In place of calculations or measurements, all entries below give a machine-learned model's estimate of what the named method would yield. Some random noise has been added.

In the estimated r²SCAN description of Ir(001) in contact with TiO2-ended cubic perovskite-type BaTiO3(001) across an interface containing O at a coverage of 1/3 ML (remark: not checked against measurements), the work of separation is about 0.8 J m⁻².
Turning to a film of Cr(110) on Co2Si-type Ni2Si(100) with P at 3.9 atoms per nm² at the interface (remark: not checked against measurements), the estimated r²SCAN work of separation amounts to 2.9 J m⁻².
For the impurity-modified work of separation of Sc(0001)/TaN-ended ε-Fe2N-type Ta2N(11-21) with 1.1e15 Al atoms per square centimetre between film and substrate (remark: not checked against measurements), estimated r²SCAN yields 3.30 J m⁻².
The estimated r2SCAN+rVV10 number for the relaxed interfacial work of separation of CuAu(101) on rock salt-type LiF(001) with B impurities at 1.0e15 cm⁻² between them (remark: this method failed a lab check: a work of adhesion's change between two substrates) is 0.3 J m⁻².
The work of separation (relaxed, with the impurity staying on whichever surface gives the lower energy) that estimated r2SCAN+rVV10 assigns to a film of K(110) on TiAl-ended antiperovskite-type Ti3AlC(001) with 1.43 ML of F at the interface (remark: this method has passed no lab check, and failed one on pairs that react) is about 0.66 J m⁻².
Based on estimated r2SCAN+rVV10, the relaxed separation energy per unit area for a film of K(110) on Si-ended X1 oxyorthosilicate-type La2SiO5(010) with 2.33 ML of O at the interface (remark: this method failed a lab check: a work of adhesion's change between two substrates) is estimated at 0.2 J m⁻².
The estimated r²SCAN value of the relaxed interfacial work of separation for Pd(001) in contact with X2 oxyorthosilicate-type Y2SiO5(-111) across an interface containing Mn at 1.11 monolayer coverage (remark: not checked against measurements) is 1.82 J m⁻².
In estimated r²SCAN, the interfacial work of separation associated with the Zn(0001)-on-Al2O3(0001) (corundum type) interface carrying N at a coverage of 0.69 ML (remark: not checked against measurements) is 1.2 J m⁻².
Going by estimated r²SCAN, the relaxed work of separation (cost per unit area of detaching the film, with the impurity on the more favourable face) for Mo(110) in contact with Mo-ended cubic perovskite-type SrMoO3(001) across an interface containing 6.4e14 atoms/cm² of Cl (remark: not checked against measurements) should be about 0.2 J m⁻².
